Estimated by a model fitted to DFT

crystal & symmetry & system & method & remark & result \\
\hline
YOF & R-3m & migration of interstitial tungsten, rhombohedral, charge +6 & ML-estimated HSE06 & - & rate-limiting migration barrier 2.44 eV \\
wurtzite AlN & - & single Li interstitial in the first coordination shell of interstitial Al & estimated HSE06 & - & binding energy, neutral complex from neutral partners 2.1 eV \\
2H-WS2 & P63/mmc & Sn_W-V_W pair & ML-HSE06 & shallow levels aren't counted & position of the 0/-1 level above the VBM 0.24 eV \\
MgO & - & N atom at an interstitial site carrying total charge 0, rock-salt & ML-HSE06 & - & activation energy for migration 1.34 eV \\